{"compound": "YAu4Ga", "space_group": "F-43m", "method": "ML-DFT (r2SCAN)", "hydrostatic bulk modulus [GPa]": 118}
{"compound": "rhombohedral Rb₃In₂Br₉", "space_group": "R3̄c, rhombohedral", "method": "ML-r2SCAN+rVV10", "hydrostatic bulk modulus [GPa]": 17}
{"compound": "trigonal Ba₄LaTiTa₃O₁₅", "space_group": "P3m1, trigonal", "method": "ML-DFT (r2SCAN)", "hydrostatic bulk modulus [GPa]": 139}
{"compound": "rhombohedral CuGaS₂", "space_group": "R3̄m, rhombohedral", "method": "ML-DFT (r2SCAN)", "hydrostatic bulk modulus [GPa]": 81}
{"compound": "trigonal CaSiF₆", "space_group": "P3̄1c, trigonal", "method": "ML-DFT (r2SCAN)", "hydrostatic bulk modulus [GPa]": 23}
{"compound": "Na2Cu5Ge4O14", "space_group": "Pmmn", "method": "ML-DFT (r2SCAN)", "hydrostatic bulk modulus [GPa]": 69}
{"compound": "trigonal Ti₃TaGa₂C₂", "space_group": "P3m1, trigonal", "method": "ML-DFT (r2SCAN)", "hydrostatic bulk modulus [GPa]": 167}
{"compound": "Ti6MnGe", "space_group": "Pmma", "method": "ML-DFT (r2SCAN)", "hydrostatic bulk modulus [GPa]": 113}
{"compound": "monoclinic Sc₅SiS₅", "space_group": "C2/m, monoclinic", "method": "ML-DFT (r2SCAN)", "hydrostatic bulk modulus [GPa]": 81}
{"compound": "rhombohedral Ba₃Gd₂Mn₆P₁₆", "space_group": "R3̄m, rhombohedral", "method": "ML-DFT (r2SCAN)", "hydrostatic bulk modulus [GPa]": 65}
{"compound": "triclinic Cs₄Sc₂Se₅", "space_group": "P1̄, triclinic", "method": "ML-r2SCAN+rVV10", "hydrostatic bulk modulus [GPa]": 17}
{"compound": "tetragonal Zr₂CuSi", "space_group": "P4mm, tetragonal", "method": "ML-DFT (r2SCAN)", "hydrostatic bulk modulus [GPa]": 130}
{"compound": "cubic AcNi₄P₁₂", "space_group": "Im3̄, cubic", "method": "ML-DFT (r2SCAN)", "hydrostatic bulk modulus [GPa]": 131}
{"compound": "tetragonal Y₂MgAl₈", "space_group": "P4/mmm, tetragonal", "method": "ML-DFT (r2SCAN)", "hydrostatic bulk modulus [GPa]": 74}
{"compound": "Y7ScPd4C4", "space_group": "P2/c", "method": "ML-DFT (r2SCAN)", "hydrostatic bulk modulus [GPa]": 95}
{"compound": "hexagonal Ca₄Ge₃S₉Cl₂", "space_group": "P6₃, hexagonal", "method": "ML-r2SCAN+rVV10", "hydrostatic bulk modulus [GPa]": 36}
{"compound": "YSrCu2Si2", "space_group": "P-3m1", "method": "ML-DFT (r2SCAN)", "hydrostatic bulk modulus [GPa]": 76}
{"compound": "cubic Ag₆Os₇Mn₁₆", "space_group": "Fm3̄m, cubic", "method": "ML-DFT (r2SCAN)", "hydrostatic bulk modulus [GPa]": 135}
{"compound": "orthorhombic CeTi₈CuN₈", "space_group": "Cmmm, orthorhombic", "method": "ML-DFT (r2SCAN)", "hydrostatic bulk modulus [GPa]": 237}
{"compound": "monoclinic Lu₇Be₂ZnAs₉", "space_group": "Cm, monoclinic", "method": "ML-DFT (r2SCAN)", "hydrostatic bulk modulus [GPa]": 80}
{"compound": "triclinic Hg₃OCl₂", "space_group": "P1̄, triclinic", "method": "ML-r2SCAN+rVV10", "hydrostatic bulk modulus [GPa]": 30}
{"compound": "Li4Co3", "space_group": "R-3", "method": "ML-DFT (r2SCAN)", "hydrostatic bulk modulus [GPa]": 43}
{"compound": "RbCaV2Se2S4", "space_group": "P21/c", "method": "ML-DFT (r2SCAN)", "hydrostatic bulk modulus [GPa]": 22}
{"compound": "orthorhombic NbCu₃", "space_group": "Pmmn, orthorhombic", "method": "ML-DFT (r2SCAN)", "hydrostatic bulk modulus [GPa]": 177}
{"compound": "tetragonal Sr₂Zn₄AlSi₃", "space_group": "P4̄m2, tetragonal", "method": "ML-DFT (r2SCAN)", "hydrostatic bulk modulus [GPa]": 69}
{"compound": "orthorhombic La₄In₂CTe", "space_group": "Pbam, orthorhombic", "method": "ML-r2SCAN+rVV10", "hydrostatic bulk modulus [GPa]": 51}
{"compound": "triclinic Ba₄Ta₂O₉", "space_group": "P1̄, triclinic", "method": "ML-DFT (r2SCAN)", "hydrostatic bulk modulus [GPa]": 89}
{"compound": "La2Al12Zn2Hg", "space_group": "Amm2", "method": "ML-DFT (r2SCAN)", "hydrostatic bulk modulus [GPa]": 75}
{"compound": "orthorhombic InHg₂F₅", "space_group": "Imma, orthorhombic", "method": "ML-DFT (r2SCAN)", "hydrostatic bulk modulus [GPa]": 47}
{"compound": "monoclinic Tl₂SbPS₄", "space_group": "Cm, monoclinic", "method": "ML-DFT (r2SCAN)", "hydrostatic bulk modulus [GPa]": 18}
{"compound": "hexagonal LaCu₅", "space_group": "P6/mmm, hexagonal", "method": "ML-DFT (r2SCAN)", "hydrostatic bulk modulus [GPa]": 106}
{"compound": "orthorhombic Y₂Pt₂Zn", "space_group": "Immm, orthorhombic", "method": "ML-DFT (r2SCAN)", "hydrostatic bulk modulus [GPa]": 117}